Surrogate-model predictions

## β-Ga2O3, fluorine replacing an oxygen atom paired with a C_i interstitial
ML-predicted HSE06 results
remark: shallow levels aren't counted
CBM-referenced depth of ε(+2/+1): 1.49 eV